4H SiC(0001)A covered by NbAs₂(001) [C2/m]
functional: ML-r2SCAN+rVV10 with HSE06 band edges
remark: this method failed a lab check
Φ_Bn: 1.62 eV